Approximate values from a learned model for known or invented materials.

We ran ML-r²SCAN on Ca11MgNiO13 in R-3, No. 148 (evaluated at temperature T = 300 K) and found that its median group velocity v_g of the heat carriers is 4.60 km s⁻¹.
We ran ML-r²SCAN on Na6GeP4 in P63mc, No. 186 (evaluated at temperature T = 300 K) and found that its median group velocity v_g of the heat carriers is 2.61 km s⁻¹.
We ran ML-r²SCAN on Ga4SnBi2SeS9 in R3m, No. 160 (evaluated at temperature T = 300 K) and found that its median group velocity v_g of the heat carriers is 1.58 km s⁻¹.
We ran ML-r²SCAN+rVV10 on Ba5PbSe6 in C2/m, No. 12 (evaluated at temperature T = 300 K) and found that its median group velocity v_g of the heat carriers is 1.65 km s⁻¹.
When Ca4Ta4WO17 in P-1, No. 2 (evaluated at temperature T = 300 K) is calculated with ML-r²SCAN, the median group velocity v_g of the heat carriers is 2.73 km s⁻¹.
We ran ML-r²SCAN on HgSrSi2O6 in Cmcm (at 300 K) and found that its median group velocity v_g of the heat carriers is 2.32 km s⁻¹.
When BaSe in R3m, No. 160 (evaluated at temperature T = 300 K) is calculated with ML-r²SCAN, the median group velocity v_g of the heat carriers is 1.67 km s⁻¹.
When AgBGeSe4 in I-4, No. 82 (evaluated at temperature T = 300 K) is calculated with ML-r²SCAN+rVV10, the median group velocity v_g of the heat carriers is 1.77 km s⁻¹.
We ran ML-r²SCAN on BaIn2Si4S9 in R-3m, No. 166 (evaluated at temperature T = 300 K) and found that its median group velocity v_g of the heat carriers is 1.61 km s⁻¹.
When La3AsTe3 in P21/m, No. 11 (evaluated at temperature T = 300 K) is calculated with ML-r²SCAN+rVV10, the median group velocity v_g of the heat carriers is 1.59 km s⁻¹.
We ran ML-r²SCAN+rVV10 on Ba5La2HfCu2Se11 in Cmcm (at 300 K) and found that its median group velocity v_g of the heat carriers is 1.79 km s⁻¹.
When NdCuO3 in Pnma, No. 62 (evaluated at temperature T = 300 K) is calculated with ML-r²SCAN, the median group velocity v_g of the heat carriers is 2.84 km s⁻¹.
We ran ML-r²SCAN on MoB2O5 in P21/c (at 300 K) and found that its median group velocity v_g of the heat carriers is 4.64 km s⁻¹.
We ran ML-r²SCAN+rVV10 on Ge9TeSe8S in P-1, No. 2 (evaluated at temperature T = 300 K) and found that its median group velocity v_g of the heat carriers is 1.62 km s⁻¹.
We ran ML-r²SCAN on LaAl(AsO4)2 in I-4, No. 82 (evaluated at temperature T = 300 K) and found that its median group velocity v_g of the heat carriers is 2.77 km s⁻¹.
When Ge8Se7O in P-1, No. 2 (evaluated at temperature T = 300 K) is calculated with ML-r²SCAN+rVV10, the median group velocity v_g of the heat carriers is 1.67 km s⁻¹.